Estimates for ideal, clean interfaces

Ta2Si(112) [I4/mcm] with a MoO2(101) [P42/mnm] overlayer / ML-estimated r²SCAN+rVV10 / work of separation 3.9 J/m²
BaMoO3(111) [Pm-3m] with a V6C5(0001) [P3112] overlayer / ML-estimated r²SCAN+rVV10 / work of separation 3.6 J/m²
Pnma ThS2(001) on P-3m1 BaMg2Sb2(0001) / ML-estimated r²SCAN+rVV10 / work of separation 0.9 J/m²
Cu2SnS3(010) [Cc] with a CoGa(110) [Pm-3m] overlayer / ML-estimated r²SCAN+rVV10 (remark: this method failed a lab check: work of separation) / work of separation 1.3 J/m²
Ta4AlC3(0001) [P63/mmc] with a Ru5Si3(100) [Pbam] overlayer / ML-estimated r²SCAN+rVV10 / work of separation 5.1 J/m²
I4/mcm Ta2Si(101) on Cc Cu2SiS3(010) / ML-estimated r²SCAN+rVV10 (remark: this method failed a lab check: work of separation) / work of separation 2.2 J/m²
PbSe(100) [Fm-3m] with a TiRu(100) [Pm-3m] overlayer / ML-estimated r²SCAN+rVV10 (remark: this method failed a lab check: work of separation) / work of separation 2.4 J/m²
Ba(110) on SiC(11−20) (4H structure) / ML-estimated r²SCAN+rVV10 (remark: this method failed its lab check) / work of separation 1.9 J/m²
ZnSnP2(110) [I-42d] with a KZnF3(110) [Pm-3m] overlayer / ML-estimated r²SCAN+rVV10 / work of separation 0.8 J/m²
PtGe(011) [Pnma] with a Ni2Ge(100) [Pnma] overlayer / ML-estimated r²SCAN+rVV10 / work of separation 2.1 J/m²
KMgF3(100) [Pm-3m] with a Rh2P(100) [Fm-3m] overlayer / ML-estimated r²SCAN+rVV10 (remark: this method failed a lab check: work of separation) / work of separation 1.4 J/m²
Pnma Ru2Si(001) on P4/mmm CuAu(110) / ML-estimated r²SCAN+rVV10 / work of separation 3.1 J/m²
P6/mmm MgB2(10-10) on P4mm BaTiO3(100) / ML-estimated r²SCAN+rVV10 (remark: this method failed a lab check: work of separation) / work of separation 2.7 J/m²
Ce(001) deposited on rutile-type SiO2(110) / ML-estimated r²SCAN+rVV10 (remark: this method failed a lab check: a work of adhesion's change between two substrates) / work of separation 1.9 J/m²
Fm-3m ThGe(100) on Fm-3m PbF2(110) / ML-estimated r²SCAN+rVV10 (remark: this method failed a lab check: work of separation) / work of separation 1 J/m²
GdTaO4(001) [P2/c] with a HfS3(001) [P21/m] overlayer / ML-estimated r²SCAN+rVV10 / work of separation 0.3 J/m²